Surrogate-model predictions

ML-predicted HSE06 predicts that Lu on Hf's site next to Nb on Hf's site in HfO2 (Pca21) has a complex binding energy with E_F at mid-gap of 0.27 eV.